Formula  Symmetry  Case  Theory  Remark  Transition level above valence band (+1/0) [eV]
orthorhombic Ba2 Sn1  Pnma, No. 62  substitutional antimony impurity at the tin site (SbSn)  ML-r²SCAN with HSE06 band edges  further charges may be stable  0.31
monoclinic Li1 O6 Os1 Y2  P21/c, No. 14  native lithium interstitial (Li_i)  ML-HSE06  further charges may be stable  2.19
tetragonal Be1 Li1 P1  P4/nmm, No. 129  substitutional oxygen impurity at the phosphorus site (OP)  ML-HSE06  further charges may be stable  1.65
ScGaO3  P63/mmc  O vacancy  ML-DD-RSH-CAM  further charges may be stable  4.44
monoclinic K1 O3 V2  Cc, No. 9  substitutional nitrogen impurity at the oxygen site (N_O)  ML-r²SCAN with HSE06 band edges  further charges may be stable  0.17
rhombohedral Cd1 Ga4 Sb4 Se1  R3m, No. 160  substitutional silicon impurity at the gallium site (SiGa)  ML-HSE06  further charges may be stable  0.81
KYP2O7  P21/m  Lu on Y's site  ML-HSE06  further charges may be stable  0.77
ZnSiAsP  Cc  Nb on Si's site  ML-r²SCAN with HSE06 band edges  further charges may be stable  0.56
orthorhombic Ag3 P1 Se4  Pmn21, No. 31  substitutional bromine impurity at the selenium site (BrSe)  ML-DD-RSH-CAM  further charges may be stable  0.94
rhombohedral Be3 N2  R3m, No. 160  substitutional iron impurity at the beryllium site (FeBe)  ML-HSE06  further charges may be stable  1.60
Dy2MgSe4  Fd-3m  interstitial Se  ML-HSE06  further charges may be stable; 4f levels left out  0.35
triclinic Hf7 O16 Ti1  P1, No. 1  substitutional niobium impurity at the hafnium site (NbHf)  ML-r²SCAN with HSE06 band edges  further charges may be stable  3.76
monoclinic Ga1 In1 Se5  Cc, No. 9  substitutional cobalt impurity at the gallium site (CoGa)  ML-r²SCAN+rVV10 with HSE06 band edges  further charges may be stable  0.20
monoclinic Mn1 O8 Zn7  Cm, No. 8  native zinc interstitial (Zn_i)  ML-r²SCAN with HSE06 band edges  further charges may be stable  1.92
trigonal Te  P3121, No. 152  interstitial hydrogen atom (H_i)  ML-HSE06  further charges may be stable  0.55
monoclinic F7 Sr1 Ta1  P21/m, No. 11  substitutional molybdenum impurity at the tantalum site (MoTa)  ML-DD-RSH-CAM  further charges may be stable  5.05
orthorhombic Mg1 O6 Pu1 W1  P21212, No. 18  substitutional nitrogen impurity at the oxygen site (NO)  ML-r²SCAN+rVV10 with HSE06 band edges  further charges may be stable  1.08
rhombohedral Al1 Ca1 Li2 Mg1 P3  R3m, No. 160  magnesium-on-aluminum antisite defect (MgAl)  ML-HSE06  further charges may be stable  0.01
cubic Be1 Mg3 Se4  P-43m, No. 215  magnesium-on-selenium antisite defect (MgSe)  ML-r²SCAN with HSE06 band edges  further charges may be stable  2.68
orthorhombic Cs2 Nd3 S2 Se4 Tl1  Ibam, No. 72  substitutional lead impurity at the thallium site (PbTl)  ML-r²SCAN with HSE06 band edges  further charges may be stable; 4f levels left out  1.93
monoclinic Sb2 Se3  C2/m, No. 12  substitutional calcium impurity at the antimony site (CaSb)  ML-HSE06  further charges may be stable  0.07
cubic Se3 Te1 Zn4  P-43m, No. 215  substitutional aluminum impurity at the zinc site (AlZn)  ML-HSE06  further charges may be stable  2.11
monoclinic Ca1 La2 O6 Ti1  P21/c, No. 14  oxygen-site vacancy (VO)  ML-r²SCAN with HSE06 band edges  further charges may be stable  4.17
BaMg2Bi2  P-3m1  Th on Ba's site  ML-HSE06  further charges may be stable  1.08